Estimates for ideal, clean interfaces

Fd-3m PrMg2(111) on Pm-3m ErMg(110) by surrogate r2SCAN+rVV10 -> work of interfacial separation 1.88 J/m^2